These calculated values have been blurred a little, so none is exact.

Estimated transition level above valence band (-2/-4) for Ca on Zr's site next to Sr on Zr's site in monoclinic ZrO2 (P21/c) (remark: the host may rearrange around Ca_Zr–Sr_Zr(-2)) (approximate PBE0): about 2.95 eV.
For the S_{N}–Vac_{N} complex in boron nitride (#216) (remark: S_N–v_N can rearrange into a lower defect), the transition level above valence band (+2/+1) at the approximate PBE0 level of theory is about 3.5 eV.
We consider the Sc_{Hf}–Vac_{O} complex in hafnium oxide (#29), for which the approximate r2SCAN transition level above valence band (+2/+1) is -0.16 eV.
Modelling the Li_{Al}–Mg_{Al} complex in wurtzite aluminum nitride (#186) with approximate PBE0, one finds that the transition level above valence band (0/-1) is 1.1 eV.
System: the Hf_{La}–H_{i} complex in A-lanthanum oxide; functional: approximate r2SCAN; transition level above valence band (+2/0): about 2.75 eV.
For the transition level above valence band (0/-2) for interstitial F next to interstitial F in 4H-SiC (P63mc), the approximate r2SCAN value is 1.32 eV.
Approximate PBE0 transition level above valence band (-5/-7) for the W_{Hf}–Vac_{Hf} complex in HZO (#7, an ordered alloy) (remark: W_Hf–v_Hf(-5) may not be converged; some electrons of W_Hf–v_Hf(-7) may be the host's own; W_Hf–v_Hf(-7) may not be converged; W_Hf–v_Hf can rearrange into a lower defect; a level of W_Hf–v_Hf may be missing): about 5.79 eV.
This section concerns the Al_{Zr}–Ta_{Hf} complex in HZO (#7, an ordered alloy), whose transition level above valence band (+1/0) in approximate HSE06 is 0.55 eV.
If you need the transition level above valence band (-2/-3) for a Vac_{Mo} center in molybdenite (molybdenum disulfide) (#194) (remark: v_Mo(-3) may not be converged), approximate r2SCAN gives about 1.22 eV.
For the F_{O}–Vac_{O} complex in quartz-type germanium dioxide (remark: F_O–v_O(+3) may not be converged), we find the approximate PBE0 transition level above valence band (+3/+1) to be about 2.2 eV.
The approximate HSE06 data give the transition level above valence band (0/-1) for the O_{P}–Vac_{Ga} complex in cubic gallium phosphide as 0.88 eV.
Note on the Sn_{Ga}–O_{i} complex in IGZO (#10, an ordered alloy) (remark: Sn_Ga–O_i(+1) is lower with its parts further apart): transition level above valence band (+1/-1) with approximate r2SCAN is about 1.3 eV.
For the transition level above valence band (-3/-4) for the Sc_{Si}–Vac_{Si} complex in 4H-silicon carbide (remark: Sc_Si–v_Si(-3) can rearrange into a lower defect; Sc_Si–v_Si(-4) may not be converged; Sc_Si–v_Si can rearrange into a lower defect), the approximate r2SCAN value is about 2.62 eV.
According to approximate r2SCAN, the transition level above valence band (-2/-4) for the B_{Be}–B_{Be} complex in bromellite (beryllium oxide) (remark: the host may rearrange around B_Be–B_Be(-4); B_Be–B_Be(-4) may not be converged) equals about 7.0 eV.
As for the N_{O}–P_{Si} complex in alpha-quartz silica, the transition level above valence band (+1/0) with approximate r2SCAN comes out at 0.84 eV.
Result for the C_{S}–N_{S} complex in 2H-tungsten disulfide (remark: C_S–N_S(-2) has its parts in two layers), approximate r2SCAN level, transition level above valence band (-1/-2): about 0.63 eV.
What does approximate r2SCAN give for the transition level above valence band (-1/-2) of the Sn_{C}–Vac_{C} complex in diamond (carbon)? 2.15 eV.
Next is the C_{Al}–Ga_{Al} complex in α-alumina (remark: C_Al–Ga_Al(-1) has rearranged away from the named sites; C_Al–Ga_Al(-4) has rearranged away from the named sites; the host may rearrange around C_Al–Ga_Al(-4); C_Al–Ga_Al(-4) may not be converged), where approximate HSE06 puts the transition level above valence band (-1/-4) at about 5.95 eV.
